## Pm-3m ZrIr3(100) on Pnma BaCO3(101)
ML-r²SCAN+rVV10 results
remark: this method failed a lab check
work of separation per unit area: 0.94 J/m2

## tetragonal zinc tin antimonide(110) slab (I4̄2d, no. 122)
ML-r²SCAN results
ionisation energy: 4.71 eV

## amorphous La56Hf32Si12 oxide
ML-r²SCAN+rVV10 results
remark: a learned potential made the glass
ρ: 6.83 g/cm^3

## orthorhombic ZrRuZn₄(130) slab (Cmcm, no. 63)
ML-r²SCAN results
WF: 4.20 eV

## tetragonal MgPtSn₄(001) slab (I4/mcm, no. 140)
ML-RPBE results
ΔE_ads(COOH) at the RPBE level: -0.26 eV

## rhombohedral KNdS₂ (101̄4) with a cubic Si (110) overlayer
ML-r²SCAN+rVV10 with HSE06 band edges results
remark: 4f levels left out
valence band discontinuity ΔEv (positive if higher in Si): 1.70 eV

## AuBiSe2 (P42/m)
ML-r²SCAN and r²SCAN+rVV10 results
ε∞: 8.5

## cubic ordered Ga₀.₂₅Al₀.₇₅As (P4̄3m, no. 215), Co_Ga center
ML-HSE results
remark: further charges may be stable
(0/+1) defect level above the top of the valence band: 0.01 eV

## monoclinic Rb₂KTbCl₆ (C2/c, no. 15)
ML-HSE results
remark: 4f levels left out
estimated electronic band gap: 6.52 eV

## triclinic ZnCr₂VO₆ (P1, no. 1)
ML-r²SCAN+U and HSE06 results
static dielectric constant ε0: 16.1

## amorphous Si41Mg38V21 oxide
ML-HSE results
remark: a learned potential made the glass
estimated electronic gap counting tail states: 4.32 eV

## orthorhombic Bi₂Se₂S (Pnma, no. 62)
ML-r²SCAN+rVV10 results
direction-averaged phonon thermal conductivity of the isotopically pure crystal at 300 K from the Boltzmann transport equation with r2SCAN: 1.00 W/(m·K)

## monoclinic Gd₂Fe₂C₃ (C2/m, no. 12)
ML-r²SCAN results
shear modulus of elasticity: 67 GPa

## rhombohedral Y₂WIr₃ (R3̄m, no. 166)
ML-r²SCAN results
B0: 207 GPa

## monolayer InSe on Fe(110)
ML-r²SCAN+rVV10 results
Wad (unrelaxed): 2.31 J/m2

## glassy 50.3TiO₂-35.4SiO₂-14.3La₂O₃ (mol%)
ML-r²SCAN results
remark: a learned potential made the glass
formation energy per atom: -3.19 eV atom⁻¹

## Yb₃Ge₅ contact on GaN (0001)
ML-r²SCAN results
interface energy: 1.43 J/m2

## tetragonal NdOBr (001) with a tetragonal CuAlSe₂ (110) overlayer
ML-r²SCAN+rVV10 with HSE06 band edges results
remark: 4f levels left out
valence band discontinuity ΔEv (positive if higher in CuAlSe₂): 1.87 eV

## rhombohedral V₃RuO₆(112̄6) slab (R3̄, no. 148)
ML-r²SCAN results
fluorine adsorption energy calculated with the r²SCAN functional: -1.50 eV

## NaAlF6 (R-3)
ML-r²SCAN+U results
B0: 20.0 GPa

## orthorhombic Mg₃CrN₄ (Pmn2₁, no. 31), Nᵢ center
ML-HSE results
remark: further charges may be stable
(-1/0) defect level above the top of the valence band: 2.45 eV

## tetragonal BaCoAsH (P4/nmm, no. 129)
ML-r²SCAN results
B0: 55 GPa

## orthorhombic Ni₃In₂Al (Cmmm, no. 65)
ML-r²SCAN results
plasma frequency: 6.16 eV

## triclinic Cs₄Pd(PO₄)₂ (P1̄, no. 2)
ML-r²SCAN+rVV10 results
ΔEf: -2.21 eV atom⁻¹

## monoclinic PuTi₄Sb₄ (C2/c, no. 15)
ML-r²SCAN results
B0: 77 GPa

## monoclinic Fe₄AsGe₃ (Cm, no. 8)
ML-r²SCAN results
shear modulus of elasticity: 63 GPa

## ScVO4 (Pnc2), O vacancy
ML-r²SCAN with HSE06 band edges results
remark: further charges may be stable
(0/+1) defect level above the top of the valence band: 3.36 eV

## WIr₃ contact on AlGaSb₂ (001)
ML-r²SCAN with HSE06 band edges results
remark: this method failed a lab check
n-type Schottky barrier height: 0.55 eV

## orthorhombic GeSe (001) with a double perovskite Ca₃WO₆ (001) overlayer
ML-r²SCAN+rVV10 with HSE06 band edges results
valence band discontinuity ΔEv (positive if higher in Ca₃WO₆): -3.09 eV

## orthorhombic LaErS₃ (Pnma, no. 62)
ML-DD-r²SCANH with spin-orbit coupling results
remark: 4f levels left out
estimated electronic band gap: 2.36 eV

## tetragonal Sr₃Mg₅ZnGa₂Sn₉ (P4̄m2, no. 115)
ML-r²SCAN results
shear modulus of elasticity: 17.7 GPa

## orthorhombic Sc₂GaAl₂ (Cmmm, no. 65)
ML-r²SCAN, quasi-harmonic to first order results
αV/3 at 300 K (r2SCAN): 12.4 ppm/°C